## HfMo7N12 in Cm
ML-HSE results
estimated bandgap: 0.05 eV

## Tl2TeO6 in P42/mnm, #136, (310) slab
ML-r²SCAN results
surface energy: 0.95 J/m^2